README: all listed values are machine-learned estimates of what the stated method would give and should not be cited as calculations or measurements. Some random noise has been added.

Based on ML-estimated HSE06, the complex binding energy (neutral pair from neutral constituents, positive means attraction) for In on Ge's site next to Li on Si's site in zinc-blende SiGe (F-43m, an ordered alloy) is estimated at 0.90 eV.
Question: For the complex formed by selenium on the carbon site and a chromium interstitial in zinc-blende SiC, what is the E_bind for neutral pair from neutral constituents (> 0 is attractive) in ML-estimated HSE06? Answer: 0.33 eV.
For a layer of titanium(0001) on a substrate of hafnium carbide (001) with N at an areal density of 5.6 nm^-2 sandwiched between them (remark: this method has passed no lab check, and failed one on pairs that react), the relaxed work of separation (impurity left on the energetically preferred surface) at the ML-estimated r²SCAN+rVV10 level of theory is 2.74 J/m2.
With exchange and correlation described by ML-estimated r²SCAN, the interfacial work of separation (both surfaces relaxed, impurity retained by the one that binds it more strongly) for the zirconium(0001)-on-Ti-terminated titanium diboride (0001) interface carrying C impurities at 1.3e15 cm⁻² (remark: not checked against measurements) is 5.2 J/m2.
